Estimates, from a fitted model

Columns: ML-estimated band gap [eV]; ML-estimated thermal conductivity [W/(m K)]
CsDy9Cd4S18 is 2.4, 1.9
GaSb0.68As0.32 is 0.69, 12
K10Ni4Ge4S17 is 1.7, 1.5
Li2SeCl6 is 2.9, 0.9
K6Rb3Gd3Bi2Se12 is 1.8, 0.72
KCuGeSe3 is 1.5, 0.79
Hg0.94Cd0.06S is 1.4, 0.74
Lu2Se4SO14 is 5.2, 1.5
Ba0.4Cd2.6Sb2 is 0.06, 0.9
RbInSn2Se6 is 1.8, 0.70
K6Li3AlN4 (space group P6_3/mmc) is 1.6, 1.7
Cs2Sm2Hf3Se10 is 1.4, 0.8
CrFeS2O8 is 2.8, 3.3
KBi is 0.20, 4.2
Li1.88Cu0.12GePbS4 is 2.2, 1.1
Rb2Cr0.15Mo2.85Se3O16 is 2.6, 1.4
Be0.3Mg0.7Se is 4.4, 4.0
Al0.51In0.49P (space group F-43m) is 2.3, 22
K6TlTe4Cl is 1.8, 0.54
SrHfSe3 is 1.5, 1.0
V0.85Fe0.15Br5 (space group Pnma) is 1.3, 0.8
Cs4BiSb0.05As2.95Se7 is 1.1, 0.35
CaBiBrO2 is 3.4, 1.5
Ag2MnGeS4 is 2.3, 0.64